Machine-learning estimates for materials that may not exist (not first-principles results).

## Fe₈MnMg₃O₁₆ in P4̄m2
ML-r²SCAN+U shifted to the HSE06 gap results
n_∞: 2.1